# Neural-network predictions

- RbBiO₂ (space group C2/c): ML-hybrid DFT (HSE06) ε_∞ 3.59
- SrMg₂MoN₄ (space group Pmn2₁): ML-DFT (r2SCAN) ε_∞ 4.97
- Bi3SbPd4O12F4 (space group P-1): ML-hybrid DFT (HSE06) ε_∞ 6.31
- LiNbO3 (space group R3c): ML-HSE06, on the structure from r2SCAN optical dielectric constant ε_∞ calculated with HSE06 4.55
- MgSm₂S₄ (space group I-42d): ML-DFT (r2SCAN) electronic dielectric permittivity ε_el (r2SCAN meta-GGA) 6.91
- BeAg2V4O12 (space group P4/nbm): ML-DFT (r2SCAN) ε_∞ 4.40
- (NH4)2NaVF6 (space group C2/m): ML-r2SCAN+U and HSE06 ε_∞ 2.11
- Na6Ca4B2Rh2O13 (space group Pnma): ML-DFT (r2SCAN) electronic dielectric permittivity ε_el (r2SCAN meta-GGA) 3.60
- CaLi₂RuCl₈ (space group P2/m): ML-hybrid DFT (HSE06) ε_∞ 3.61
- Hf₇Sn₇Ru₂O₃₂ (space group C2/c): ML-hybrid DFT (HSE06) ε_∞ 4.47
- CdAl₄Sb₄S (space group R3m): ML-r2SCAN and r2SCAN+rVV10 ε_∞ 9.1
- Li3Y2InF12 (space group P2/c): ML-hybrid DFT (HSE06) ε_∞ 2.15
- RbPbInCl₆ (space group P-31c): ML-DFT (r2SCAN) ε_∞ 2.81
- Ho(IO₃)₃ (space group P2₁/c): ML-hybrid DFT (HSE06) ε_∞ 3.57
- Mn(NH₃)₂Cl₂ (space group C2/m): ML-hybrid DFT (HSE06) ε_∞ 2.72
- CsCa₂Y₃Si₃BiS₁₃ (space group P-1): ML-hybrid DFT (HSE06) ε_∞ 5.03